Estimates for ideal, clean interfaces

PrN(100) grown on Zr3GeO8(001) was studied in estimated r2SCAN+rVV10, where its interfacial work of separation equals 1.64 J m-2.
Within estimated r2SCAN+rVV10, YAg(111) grown on Ti3AlC2(0001) is found to have an interfacial work of separation of 2.96 J m-2.